These calculated values have been blurred a little, so none is exact.

We consider the InxGa1−xP (x = 0.1875)/AlAs interface on GaAs0.5P0.5(110), for which the approximate HSE06+SOC hole barrier from In0.1875Ga0.8125P into AlAs is 0.0 eV.
With the approximate r2SCAN+rVV10 with HSE06 band edges functional, the electron barrier from CaIn2P2 into C for CaIn2P2(0001) with a cubic C(110) overlayer works out to about 2.3 eV.
Approximate HSE06 hybrid DFT predicts the E_bind for neutral pair from neutral constituents (energy cost of separating the pair) for Mg on Zr's site next to Ti on Zr's site in monoclinic ZrO2 (P21/c) to be 0.15 eV.
We report the approximate r2SCAN (VASP, on a learned potential's structure, cutoff ev: 450, mesh ang: 32, semicore: True) segregation energy per point defect for the Ru (10-15) GB with S_i (site 3) + O_Ru (loose site) as -1.30 eV.
Here the Schottky barrier Φ_p for Ru2B3(10-12) on top of ScAlN2(010) [wurtzite (10-10)] (remark: this method failed a lab check: a barrier's change between two metals on one substrate) is given by approximate r2SCAN+rVV10 with HSE06 band edges as 3.33 eV.
Based on approximate r2SCAN+rVV10 with HSE06 band edges, the Schottky barrier Φ_n for Cmcm SrSn(001) on Ia-3 La2O3(110) (remark: this method failed a lab check: a barrier's change between two metals on one substrate) is estimated at 1.68 eV.
Here the ΔE_m for migration in the (0 0 1) plane for Zr migration by the interstitial mechanism in SiC (P63mc, 4H, charge 0, unpaired electrons: 2) (remark: If the spin changes on the way, to 0 unpaired electrons, the barrier in r2SCAN could be as low as 1.45 eV; If the spin changes on the way, to 0 unpaired electrons, the barrier in HSE06 could be as low as 1.50 eV) is given by approximate r2SCAN meta-GGA as 1.80 eV.
What does approximate r2SCAN (VASP, unrelaxed, k points: 2, spin: False) give for the dopant segregation energy referenced to the bulk of boron replacing silicon at site 1 (surrounded by 3 Co and 2 Si) in atomic plane 1 of sample 1 of an amorphous Co0.50Si0.50 contact on silicon? -0.38 eV.
Result for AlAs/Al0.1875Ga0.8125As on AlP0.875Sb0.125(001), approximate HSE06+SOC level, hole barrier from AlAs into Al0.1875Ga0.8125As: about -0.60 eV.
Within the approximate r2SCAN (VASP, relaxed) approximation, the dopant segregation energy referenced to the bulk for Se_Si in the film at the a-Ti0.50Si0.50/Si interface (wide sample 4, site 5, coordination: 6 Ti, 2 Si) takes the value about -1.8 eV.
Here the minimum energy found with respect to the nearest pair for charge 0 and defect–defect distance 3.52 Å for a F–La defect pair (FO–LaHf) in ferroelectric orthorhombic HfO2 is given by approximate r2SCAN meta-GGA as about 0.35 eV.
The approximate r2SCAN meta-GGA transition level ε(2+/0) measured from the VBM for a N–Sr defect pair (NO–SrZr) in monoclinic ZrO2 (P21/c) (remark: N_O–Sr_Zr(0) has rearranged away from the named sites; the host may rearrange around N_O–Sr_Zr(0)) is 1.48 eV.
The approximate HSE06 hybrid DFT value of the E_bind for neutral pair from neutral constituents (energy cost of separating the pair) for Se on Si's site next to interstitial F in diamond cubic Si (Fd-3m) is about 1.45 eV.
[approximate r2SCAN+rVV10 with HSE06 band edges] The electron barrier from Ge into Pb2ZrTiO6 for Ge(100) with a Pb2ZrTiO6(110) [perovskite (100)] overlayer is 0.36 eV.
We report the approximate r2SCAN+rVV10 with HSE06 band edges hole barrier from Li3Sb into GaSb for Fm-3m Li3Sb(100) on F-43m GaSb(110) as about 0.04 eV.
